ML-r2SCAN meta-GGA predicts that TaVC (space group C2/m, No. 12) has an unscreened plasma energy of the conduction electrons of 3.24 eV. ML-r²SCAN shifted to the HSE06 gap predicts that ZrKCdF₇ (space group Pnma, No. 62) has a refractive index along the c axis at 589 nm of 1.51. ML-r²SCAN shifted to the HSE06 gap with spin–orbit coupling gives MgTl₂I₃Cl (space group Immm, No. 71) a direct-transition absorption onset at α = 1 × 10⁴ cm⁻¹ of 3.07 eV. ML-r²SCAN+rVV10 and r²SCAN predicts that In₄AgBSe₈ (space group P4̄2m, No. 111) has a highest electromechanical coupling constant K² (thickness mode) of 1.34 %. ML-r2SCAN meta-GGA predicts that NdZrV (space group P4/nmm) has an atomic volume of 24.6 Å^3/atom. ML-r2SCAN meta-GGA gives ZnGe₆Nb₂ (space group C2/m, No. 12) a width of the energy range where the principal components of Re ε differ in sign of 0.000 eV. ML-r2SCAN meta-GGA predicts that ScP3O9 (space group Cc) has a C66 of 45.4 GPa. ML-r2SCAN meta-GGA gives Au₃Pd₆BiBa₄ (space group P1, No. 1) a speed of longitudinal sound waves of 3.09 km/s. ML-r2SCAN meta-GGA gives Fe₂CaTe₂ (space group C2/m, No. 12) a dielectric loss factor ε″ at 633 nm wavelength of 8.8. ML-r2SCAN meta-GGA predicts that LaNiPdGe2 (space group P4/nmm) has a degree of spin polarisation at the Fermi energy of 0 %. ML-r²SCAN+rVV10 gives GaZn₃NaSe₅ (space group P2₁3, No. 198) a predicted slope of the minimum direct gap vs. ln(V/V_0) of -3.06 eV. ML-r²SCAN+rVV10 predicts that YTaO₄ (001) with a Zr₅Al₃C (101̄0) overlayer has a dipole-induced potential shift at the interface of 0.55 eV.